The numbers that follow are not calculations or measurements: all are machine-learned estimates of what the specified method would give. Some random noise has been added.

Modelling one Se atom in place of a host Si atom at the ZrGe/SiGe(110) interface (remark: an idealized interface) with ML-predicted r2SCAN, one finds that the bulk-to-interface segregation energy is about -2.13 eV.
Result for Nb(110) bonded to LiTaO3(10-10) (lithium niobate structure) with an amount of N equivalent to 0.83 ML in between (remark: not checked against measurements), ML-predicted r2SCAN level, work of separation (relaxed separated slabs minus the joined interface, per unit area, with the impurity on its preferred side): 1.3 J/m².
The work of separation (relaxed, with the impurity staying on whichever surface gives the lower energy) obtained with ML-predicted r2SCAN for the Ir(001)-on-Ta3N5(011) (pseudobrookite structure) interface carrying 4.5 atoms of H per square nanometre (remark: not checked against measurements) is 1.5 J/m².
The value we adopt for the ML-predicted HSE06 sequential binding energy (energy with which the preformed neutral cluster holds one further neutral interstitial) of one F atom in an interstitial position bound to the vacancy-dopant cluster Ga3V in silicon is about 3.5 eV.
